Machine-learning estimates, not calculations

Calculations on Pd substituting for C in the first coordination shell of a single Be atom replacing C in C in Fd-3m with ML-predicted HSE06 (remark: shallow levels aren't counted) yield a transition level above valence band (+1/0) of 1.41 eV.
Calculations on a complex of Hf substituting for Zr and P at a Zr site in monoclinic ZrO2 with ML-HSE06 yield a binding energy for all-neutral constituents of 0.02 eV.
Calculations on the P_S substitutional defect and an empty Zn lattice site on neighbouring sites in sphalerite (ZnS) with ML-HSE06 (remark: shallow levels aren't counted) yield a +1/-1 level, VBM-referenced of 1.03 eV.
Calculations on F on Ca's site next to Sr on Ca's site in fluorite CaF2 with estimated HSE06 (remark: shallow levels aren't counted) yield a transition level above valence band (0/-1) of 4.32 eV.
Calculations on interstitial Ca atoms in the +2 charge state in rhombohedral YOF with ML-predicted HSE06 yield a rate-limiting migration barrier of 1.84 eV.
Calculations on the Be_Si-Te_O pair in quartz (SiO2) in P3221 with surrogate HSE06 yield a stabilization energy of the pair in Be_Si(0) + Te_O(0) → Be_Si–Te_O(0) of 5.09 eV.
Calculations on the first-neighbour pair formed by interstitial Na and F at a site normally held by O in β-Ga2O3 with ML-HSE06 yield a binding energy (positive if they attract) (Fermi level at mid-gap) of -0.38 eV.
Calculations on a nearest-neighbor pair of an oxygen atom at an interstitial site and rhenium on the silicon site in SiGe, ordered as zinc blende (the real alloy is random) with surrogate HSE06 yield an energy lowering upon pairing, Re_Si(0) + O_i(0) → Re_Si–O_i(0) of 0.4 eV.
With ML-estimated HSE06, we obtain for Sr substituting for Hf directly beside a single Na atom replacing Hf in monoclinic HfO2 (remark: shallow levels aren't counted) a ε(-1/-3) referenced to the valence band edge of 1.6 eV.
With ML-predicted HSE06, we obtain for an extra Co atom between lattice sites immediately neighbouring P substituting for O in bixbyite In2O3 (remark: shallow levels aren't counted) a +1/0 ionization level above the VBM of 2.34 eV.
With surrogate r2SCAN, we obtain for diffusing F interstitials in Nb in Im-3m (bcc) a migration energy of 0.74 eV.
With ML-predicted r2SCAN, we obtain for interstitially diffusing Sc [+1] in orthorhombic Si2N2O a migration barrier of 0.83 eV.